crystal, space group, functional, hole effective mass [mₑ]
Na4SrSb2, R-3m, ML-r2SCAN+rVV10, 0.7